Surrogate-model predictions

At the ML-HSE06 level, the Cl_C-Mg_C complex in C (Fd-3m) (remark: shallow levels aren't counted) shows a +2/+1 level, VBM-referenced of 1 eV.